compound; symmetry; case; method; remark; result
tetragonal Mg4Pt5Al; P4/mmm; -; ML-r2SCAN; -; imaginary dielectric function ε_2 (interband only) at 0.5 eV 49
trigonal BaPuF5; P-31m; -; ML-r²SCAN shifted to the HSE06 gap; -; threshold energy for direct absorption of 10 per micrometer 7.36 eV
AlV2Ni2BO10; P-1; -; ML-r²SCAN+U; -; splitting between the top valence band and the next same-spin band 0.031 eV
NaNb3O8; P21/m; -; ML-r2SCAN; -; estimated direct gap E_g^dir 3.54 eV
monoclinic CsK2(BH4)3; C2; -; ML-r2SCAN; -; m_h* (∥ c) 5.4 mₑ
monoclinic Sr2BiGaO6; P2_1/c; -; ML-r²SCAN shifted to the HSE06 gap; -; 589 nm refractive index 2.32
monoclinic Ge7Cu3; C2/m; -; ML-r2SCAN; -; √⟨v_F²⟩ 6.76 ×10⁵ m/s
tetragonal Sc2CdO2Se2; P4_2/nmc; -; ML-r2SCAN; -; energy separation to the next conduction band 0.01 eV
monoclinic CrWO3; P2_1/c; -; ML-r²SCAN+U; -; F_vib(1000 K) -206 meV/atom
CaIn2P2; P63/mmc; S on P's site, in the growth that favours it most; ML-r²SCAN with HSE06 band edges; further charges may be stable; formation energy at the VBM for charge state 0 1.98 eV
Pd(111) on MgSiN2(100) (β-NaFeO2 structure); -; -; ML-r²SCAN+rVV10; this method failed a lab check; wetting angle 75 °
P4/mmm MnIr(112) on P63/mcm Sc5Ge3(10-10); -; -; ML-r²SCAN+rVV10; -; contact potential difference 1.02 eV